Estimates, from a fitted model

Columns: ML-estimated C11 [GPa]; ML-estimated thermal conductivity [W m⁻¹ K⁻¹]
Ce7Pt3 is 62, 1.1
AgLaTe2 is 75, 0.9
CrAg is 163, 44
HoTe3Se is 86, 13
MoO (molybdenum(II) oxide) is 363, 28
Pd0.97Au0.03 is 234, 65
Si0.3C0.7 is 553, 230
KSrF3 is 89, 3.2
LaCs4Sb12 is 39.7, 0.61
BaSO3 is 89, 2.4
V0.59Cr0.41 is 320, 48
NiOs3Cl14 is 33.8, 1.6
Fe0.84Mn0.16 is 205, 34
B1.1Rh0.96Ir0.04 (P63/mmc) is 422, 31
Zr0.98Ti0.02S2 (P-3m1) is 137, 7.0
V0.8Ta0.2 is 240, 15
SrAg2O2 is 102, 1.4
In6HgS10 is 89, 1.8
Ba2Ta2O7 is 281, 1.7
LiDyTaPO7 is 191, 1.8
Nb0.28Co0.72 is 319, 24
CdCrS2 is 102, 2.1
Cs2KErCl6 is 40.7, 0.78
Sm2NbFeGa2O10 is 206, 1.9
Eu23Y6 is 23.6, 1.9
CaIF is 66, 2.3
Pt2FeC is 302, 13
Fe0.36O0.64 is 294, 13
Mg4V6ON12 is 237, 11
Zr2YSiGe is 197, 15
Y2Ag4Lu is 106, 23
FeSe0.1926O0.7704 is 193, 3.7